Surrogate-model predictions

Calculations on cubic LaNi2(100) on a rhombohedral KLaO2(10-14) substrate with ML-estimated r2SCAN+rVV10 (remark: this method failed a lab check: work of separation) yield a work of separation (WoS) of 1.12 J/m2.
With ML-estimated r2SCAN+rVV10, we obtain for trigonal Ta2C(10-10) on a tetragonal TiAl(001) substrate a work of separation (WoS) of 6.66 J/m2.
With ML-estimated r2SCAN+rVV10, we obtain for Pm-3m LaB6(111) on Fm-3m YH2(111) a work of separation (WoS) of 1.51 J/m2.
With ML-estimated r2SCAN+rVV10, we obtain for cubic NbC(100) on a tetragonal FePd(101) substrate a work of separation (WoS) of 2.59 J/m2.
Calculations on hexagonal HfB2(0001) on a monoclinic V2Se9(110) substrate with ML-estimated r2SCAN+rVV10 (remark: this method failed a lab check: work of separation) yield a work of separation (WoS) of 3.52 J/m2.
With ML-estimated r2SCAN+rVV10, we obtain for orthorhombic Ru4Si3(010) on a tetragonal CoSn2(110) substrate a work of separation (WoS) of 2.55 J/m2.
Calculations on P-31m CdAs2O6(10-12) on P2/c MgWO4(010) with ML-estimated r2SCAN+rVV10 yield a work of separation (WoS) of 0.98 J/m2.
With ML-estimated r2SCAN+rVV10, we obtain for orthorhombic In4Te3(010) on a cubic BN(110) substrate a work of separation (WoS) of 0.3 J/m2.
With ML-estimated r2SCAN+rVV10, we obtain for monoclinic CoGe(001) on a cubic VH2(111) substrate a work of separation (WoS) of 2.76 J/m2.
Calculations on P4/nmm Ta2Se(001) on P63/mmc Cr2AlC(0001) with ML-estimated r2SCAN+rVV10 yield a work of separation (WoS) of 1.89 J/m2.
With ML-estimated r2SCAN+rVV10, we obtain for tetragonal In(001) on a cubic LiBr(100) substrate (remark: this method failed a lab check: work of separation) a work of separation (WoS) of 0.28 J/m2.
With ML-estimated r2SCAN+rVV10, we obtain for cubic ZrW2(100) on a cubic Pt(111) substrate a work of separation (WoS) of 6.33 J/m2.
With ML-estimated r2SCAN+rVV10, we obtain for Nb(110) on top of wolframite-structured InTaO4(−111) (remark: this method failed a lab check: a work of adhesion's change between two substrates) an interfacial cleavage energy of 2.59 J/m2.
Calculations on trigonal MgCl2(0001) on a monoclinic HgCdO2(010) substrate with ML-estimated r2SCAN+rVV10 yield a work of separation (WoS) of 0.28 J/m2.
With ML-estimated r2SCAN+rVV10, we obtain for orthorhombic Cu3Sn(001) on a hexagonal Zr5Al3C(10-10) substrate a work of separation (WoS) of 2.58 J/m2.
Calculations on hexagonal YCu5(0001) on a trigonal SiTe2(0001) substrate with ML-estimated r2SCAN+rVV10 yield a work of separation (WoS) of 2.02 J/m2.
With ML-estimated r2SCAN+rVV10, we obtain for cubic Ag(111) on a tetragonal TlSe(211) substrate (remark: this method failed a lab check: work of separation) a work of separation (WoS) of 1.15 J/m2.
With ML-estimated r2SCAN+rVV10, we obtain for cubic ScAs(100) on a tetragonal SrWO4(001) substrate (remark: this method failed a lab check: work of separation) a work of separation (WoS) of 1.25 J/m2.
Calculations on W(110) [Im-3m] on a cubic LiH(100) substrate with ML-estimated r2SCAN+rVV10 (remark: this method failed a lab check: work of separation) yield a work of separation (WoS) of 1.3 J/m2.
Calculations on cubic ZrRu(110) on a cubic PaN(100) substrate with ML-estimated r2SCAN+rVV10 yield a work of separation (WoS) of 2.82 J/m2.
Calculations on hexagonal Ni3N(0001) on an orthorhombic Ag3AsS4(010) substrate with ML-estimated r2SCAN+rVV10 (remark: this method failed a lab check: work of separation) yield a work of separation (WoS) of 2.15 J/m2.
Calculations on cubic NdHg(110) on a cubic Na2Se(111) substrate with ML-estimated r2SCAN+rVV10 (remark: this method failed a lab check: work of separation) yield a work of separation (WoS) of 0.51 J/m2.
Calculations on hexagonal NbSi2(10-10) on a hexagonal Zr2InN(10-10) substrate with ML-estimated r2SCAN+rVV10 yield a work of separation (WoS) of 2.87 J/m2.
With ML-estimated r2SCAN+rVV10, we obtain for monoclinic InTaO4(110) on a rhombohedral LaAlO3(10-14) substrate a work of separation (WoS) of 2.23 J/m2.